Machine-learning estimates, not calculations

| Crystal | Symmetry | Case | Method | Result |
|---|---|---|---|---|
| HfZrO4 | Pc | Ti_Hf-W_Zr complex, an ordered alloy | ML-estimated HSE06 | energy lowering upon pairing, Ti_Hf(-2) + W_Zr(-3) → Ti_Hf–W_Zr(-5) -0.53 eV |
| B4 ZnO | - | Ta on Zn's site next to a vacancy of O | surrogate HSE06 | fixed-charge binding energy for Ta_Zn(+1) + v_O(0) → Ta_Zn–v_O(+1) 0.17 eV |
| zinc-blende GaAs | F-43m | first-neighbour pair formed by the Si_Ga substitutional defect and In occupying one Ga site | estimated HSE06 | complex binding energy with E_F at the valence band's top 0.02 eV |
| alpha-Al2O3 | - | I in place of one O atom beside B replacing an Al atom | surrogate HSE06 | binding energy, neutral complex from neutral partners 2.57 eV |
| monoclinic ZrO2 | P21/c | 1NN complex of K on the Zr sublattice with one Si atom in place of a host Zr atom | estimated HSE06 | energy released by the reaction K_Zr(-1) + Si_Zr(0) → K_Zr–Si_Zr(-1) 1.78 eV |
| monoclinic HfO2 | P21/c | Ca in place of one Hf atom next to an extra, interstitial Mn atom | surrogate HSE06 | binding energy (attraction positive) for Ca_Hf(-2) + Mn_i(+4) → Ca_Hf–Mn_i(+2) 2.6 eV |
| wurtzite AlN | - | Ca on Al's site next to interstitial C | surrogate HSE06 | binding energy with pair and constituents neutral 2.51 eV |
| zinc-blende AlAs | - | As on Al's site next to Hf on Al's site | ML-estimated HSE06 | energy released by the reaction As_Al(+1) + Hf_Al(+1) → As_Al–Hf_Al(+2) -0.21 eV |